{"compound": "a-W46Si39Fe15", "method": "ML-r²SCAN", "remark": "a learned potential made the glass", "density (d) [g cm⁻³]": 12.30}
{"compound": "non-crystalline P2O5/SiO2-doped SrO (8.7 mol% P2O5 and 5.4 mol% SiO2)", "method": "ML-r2SCAN+rVV10", "remark": "a learned potential made the glass", "density (d) [g cm⁻³]": 4.29}
{"compound": "non-crystalline SiO2-HfO2-P2O5-Al2O3 (28.9 mol% HfO2, 9.2 mol% P2O5 and 6.4 mol% Al2O3, balance SiO2)", "method": "ML-r2SCAN+rVV10", "remark": "a learned potential made the glass", "density (d) [g cm⁻³]": 3.83}
{"compound": "amorphous Si52Al33Bi15 oxide", "method": "ML-r2SCAN+rVV10", "remark": "a learned potential made the glass", "density (d) [g cm⁻³]": 3.49}